Estimates, from a fitted model

Columns: ML-estimated band gap [eV]; ML-estimated thermal conductivity κ [W/(m K)]; ML-estimated volume per atom [Å³ per atom]
H3C6SClN2: 3.2 2.94 12.56
DyMnOSb (space group P4/nmm): 0.67 3.23 19.53
ReSSe0.94Te0.06: 1.3 10.1 18.95
Cu2S2TeZr: 0.8 1.30 20.6
Ca2MgO3: 6.8 11.2 12.34
Ca2Fe2LiN3: 0.9 8.0 13.51
Zn0.9Sr0.1O: 3.2 6.5 12.63
BiLiO6Ti2: 3.3 1.75 11.69